Estimates, from a fitted model

Columns: ML-estimated bandgap [eV]; ML-estimated formation energy [eV/atom]; ML-estimated bulk modulus B [gigapascals]; ML-estimated Young modulus [GPa]
KSbTe3: 0.8, -0.43, 19.4, 22
Eu2MnGe1.96Si0.04S6O: 2.4, -1.5, 49.3, 56
RbAs<sub>4</sub>IS<sub>5.94</sub>Se<sub>0.06</sub>: 2.0, -0.40, 16.6, 25
HgMnN: 0.9, -0.10, 74, 90
TiBSbO<sub>6</sub>: 3.2, -2.4, 150, 230
Cs2In3AgSe6: 1.8, -0.9, 22.5, 29
Al<sub>0.093</sub>Cu<sub>0.635</sub>Ga<sub>0.527</sub>Ge<sub>0.375</sub>S<sub>2</sub>: 2.4, -0.69, 63, 79
Cs<sub>2</sub>K<sub>2</sub>La<sub>10</sub>O<sub>17</sub>: 4.9, -3.3, 74, 100
ZnS<sub>0.92</sub>Rh<sub>0.08</sub>: 3.0, -1.0, 75, 90
CaPr2O4: 4.7, -3.6, 112, 140
ZnS<sub>0.16</sub>O<sub>0.84</sub>: 2.9, -1.7, 122, 110
Li3Ta3Si2Se13: 1.4, -0.9, 28.7, 43
RbFeTe<sub>3</sub>O<sub>8</sub>: 2.5, -1.4, 40.1, 57
Sc<sub>2</sub>PN<sub>3</sub>: 2.2, -1.5, 157, 260
AsCu<sub>6</sub>S<sub>5</sub>Cl: 1.5, -0.30, 67, 67
SrTb<sub>3</sub>Cd<sub>2</sub>Sb<sub>5</sub>: 0.40, -0.9, 50.0, 70